Q: What does ML-DFT (r2SCAN) give for the YC₂–GaP(001) interface?
A: The interface energy is -0.25 J/m².

Task: estimate the ML-DFT (r2SCAN) result for the V₂C–GaN(000-1) interface.
Answer: interface energy 1.24 J/m²

Q: What does ML-DFT (r2SCAN) give for the Os–BP(001) interface?
A: The interface energy is 2.15 J/m².

Task: estimate the ML-DFT (r2SCAN) result for the VRh–Ga₂AsP(001) interface.
Answer: interface energy 0.33 J/m²